crystal, symmetry, case, method, remark, result
HfS3Ti2, P-62m, -, ML-DFT (r2SCAN), -, ΔH_f -1.65 eV/atom
interface of Al0.125Ga0.875As0.375P0.625 with In0.5Al0.3125Ga0.1875P grown on GaAs(001), -, -, ML-HSE06 with spin–orbit coupling, this method failed a lab check, band offset VBM(Al0.125Ga0.875As0.375P0.625) − VBM(In0.5Al0.3125Ga0.1875P) 0.41 eV
F7Kr2Sc, P4mm, (100)-oriented surface, ML-DFT (r2SCAN), -, surface formation energy 0.16 J m⁻²
RbLiNpO3·2H2O, P1, -, ML-hybrid DFT (HSE06), -, estimated E_g 3.88 eV
ordered Ba0.5Sr0.5AgTeF, P4mm, "As replacing Te, in the growth regime where the defect forms most readily", ML-r²SCAN with HSE06 band edges, further charges may be stable, defect formation energy E^f for a mid-gap Fermi level 0.85 eV
Bi2Mg14Te2O21, P-1, -, ML-r²SCAN+U, -, incompressibility 114 GPa
Ac2O3, Cmcm, -, ML-DFT (r2SCAN), -, average linear thermal expansivity at room temperature 10.5 10⁻⁶/K
Al2CaGa2O7, R32, "(11-23)-oriented surface, from the bulk band edges", ML-DFT (r2SCAN), -, valence band maximum below the vacuum level 7.00 eV
AlC3NaSi2, P42/mmc, -, ML-DFT (r2SCAN), -, effective hole mass 0.84 m_0
N2Na4Se5, P-1, (100)-oriented surface, ML-r²SCAN+rVV10, -, valence band maximum below the vacuum level 4.94 eV
interface of β-Ga1.75Al0.25O3 with β-Al1.25In0.25Ga0.5O3 grown on β-Al0.75Ga1.25O3(001), -, -, an ML model of a dielectric-dependent hybrid with spin–orbit coupling, this method failed a lab check, band offset VBM(β-Al0.25Ga1.75O3) − VBM(β-Al1.25In0.25Ga0.5O3) 0.18 eV
body-centered cubic Re, -, Pa in dilute solid solution, ML-DFT (r2SCAN), -, heat of solution ΔH_sol from the pure element 1.37 eV
B8H24Cl2N4, P21/c, -, ML-r²SCAN+rVV10, -, effective hole mass 9.7 m_0
As2Mg2Se6, P21/c, (011)-oriented surface, ML-r²SCAN+rVV10, -, valence band maximum below the vacuum level 5.92 eV
Ge0.6Al0.4O1.22N0.39 glass, -, -, an ML model of a learned potential, -, density (d) 3.58 g/cm^3
O2ReSn3TcTi3, P4mm, -, ML-DFT (r2SCAN), -, plasma energy ħω_p (r2SCAN) 3.33 eV